# Surrogate-model predictions for known or invented materials

Fe4GaIn(101) surface [Pnna]
functional: ML-r2SCAN
E_surf: 1.44 J/m2

Al3Cu2Si(111) surface [Cmc21]
functional: ML-r2SCAN
E_surf: 1.07 J/m2